Learned estimates of DFT results for possibly hypothetical materials (not first-principles results).

Calculations on the (10-1) face of Ir1 O8 Sr1 V2 [P-1, #2] with ML-r2SCAN yield a work function φ of 5.92 eV.
With ML-HSE06, we obtain for Rb3Mn2H9 [R-3c] an ε_inf of 3.13.